Machine-learning estimates, not calculations

{"formula": "4H-SiC", "case": "Ga_C-Si_C pair", "xc": "ML-predicted HSE06", "binding energy evaluated at the conduction band's bottom [eV]": -0.15}
{"formula": "monoclinic ZrO2", "sg": "P21/c", "case": "nearest-neighbour pair of N occupying one O site and the I_O substitutional defect", "xc": "ML-estimated HSE06", "binding energy in the neutral charge state [eV]": 3.75}
{"formula": "HfO2", "sg": "Pca21", "case": "one La atom in place of a host Hf atom immediately neighbouring the Sn-on-Hf substitution", "xc": "estimated HSE06", "binding energy (attraction positive) for La_Hf(-1) + Sn_Hf(0) → La_Hf–Sn_Hf(-1) [eV]": 0.16}
{"formula": "Ga2O3", "sg": "C2/m", "case": "Cd substituting Ga and migrating via a Ga vacancy with charge -4, β-phase", "xc": "ML-estimated HSE06", "diffusion barrier [eV]": 2.04}
{"formula": "alpha-Al2O3", "sg": "R-3c", "case": "Cl substituting for O paired with Fe replacing an Al atom", "xc": "ML-estimated HSE06", "defect-pair binding energy for Cl_O(-1) + Fe_Al(-2) → Cl_O–Fe_Al(-3) [eV]": 1.24}
{"formula": "diamond cubic Si", "sg": "Fd-3m", "case": "P on Si's site next to interstitial Be", "xc": "ML-predicted HSE06", "binding energy (positive if they attract) (P_Si(+1) + Be_i(0) → P_Si–Be_i(+1)) [eV]": 0.28}
{"formula": "alpha-quartz SiO2", "sg": "P3221", "case": "Hf_Si-S_O complex", "xc": "ML-HSE06", "binding energy (positive if they attract) (Fermi level at the conduction band's bottom) [eV]": 1.11}
{"formula": "Hf0.5Zr0.5O2 in hafnia's polar orthorhombic form, with Hf and Zr in alternate (001) planes", "case": "nearest-neighbor pair of interstitial O and a Co interstitial", "xc": "ML-HSE06", "remark": "shallow levels aren't counted", "ε(-2/-3) above the valence band maximum [eV]": 5}
{"formula": "w-AlN", "case": "Ga occupying one Al site next to Fe at an interstitial site", "xc": "ML-estimated HSE06", "binding energy (Fermi level at the conduction band's bottom) [eV]": 0.11}